ML estimates (not calculations).

BaTl5P6 in P4/nnc was studied in ML-r2SCAN+rVV10, where its intensity reflection coefficient at 550 nm equals 39.7 %.
Ti3Ni4Ag2Ru2 in Immm was studied in ML-r2SCAN, where its intensity reflection coefficient at 550 nm equals 60.6 %.
Within ML-r2SCAN, intermetallic VPd4In in P4/mmm is found to have an intensity reflection coefficient at 550 nm of 60.2 %.
intermetallic ScHfRu2 in Fm-3m was studied in ML-r2SCAN, where its intensity reflection coefficient at 550 nm equals 47.6 %.
Within ML-r2SCAN, La3Mg2Ir2PtZn in Amm2 is found to have an intensity reflection coefficient at 550 nm of 53.7 %.
ordered Zr0.5Ti1.5Al in P4mm was studied in ML-r2SCAN, where its intensity reflection coefficient at 550 nm equals 56.2 %.
Cu4NiSi in I422 was studied in ML-r2SCAN, where its intensity reflection coefficient at 550 nm equals 56.4 %.
intermetallic Ag3Zn7Ga2 in P2/m was studied in ML-r2SCAN, where its intensity reflection coefficient at 550 nm equals 78.9 %.
Within ML-r2SCAN, Zr4SnN3 (zirconium tin nitride) in P6_3/mmc is found to have an intensity reflection coefficient at 550 nm of 64.7 %.
Within ML-r2SCAN, intermetallic Sr6InAgIr in P4/mmm is found to have an intensity reflection coefficient at 550 nm of 57.7 %.
Ti3WAs4 (titanium tungsten arsenide) in P-3 was studied in ML-r2SCAN, where its intensity reflection coefficient at 550 nm equals 46.8 %.
Within ML-r2SCAN, intermetallic Rh5Ag in Cmmm is found to have an intensity reflection coefficient at 550 nm of 78.3 %.